TbMgH5 [Cmcm]; ML-DFT (r2SCAN); ΔH<sub>f</sub> -0.49 eV per atom
trigonal KNaPbF<sub>6</sub> [P-31c, #163]; ML-r2SCANh; ΔH<sub>f</sub> -2.59 eV per atom
In3Mo24AuS32 [Cm]; ML-DFT (r2SCAN); ΔH<sub>f</sub> -0.74 eV per atom
SrMn3Fe3PbO8 [Imm2]; ML-r2SCAN+U; ΔH<sub>f</sub> -1.80 eV per atom
triclinic Sr<sub>3</sub>CaLu<sub>4</sub>Ag<sub>4</sub>Se<sub>3</sub>S<sub>9</sub> [P-1, #2]; ML-r2SCAN+D4; ΔH<sub>f</sub> -1.82 eV per atom
monoclinic In<sub>2</sub>S<sub>5</sub> [C2, #5]; ML-rev-vdW-DF2; ΔH<sub>f</sub> -0.36 eV per atom
orthorhombic Ca<sub>3</sub>Pt<sub>4</sub>Ni<sub>4</sub> [Immm, #71]; ML-DFT (r2SCAN); ΔH<sub>f</sub> -0.55 eV per atom
rhombohedral Sr<sub>2</sub>InTi<sub>9</sub>N<sub>12</sub> [R3m, #160]; ML-DFT (r2SCAN); ΔH<sub>f</sub> -1.62 eV per atom